Estimated by a model fitted to DFT

Calculations on a Ti2GaN (0001) [P63/mmc]/GeAsSe (001) [Pnna] stack with surrogate r2SCAN+rVV10 (remark: this method failed a lab check: work of separation) yield an interfacial work of separation of 2.59 J m⁻². Calculations on an AuBr (001) [P42/ncm]/CaF2 (110) [Fm-3m] stack with surrogate r2SCAN+rVV10 yield an interfacial work of separation of 0.2 J m⁻².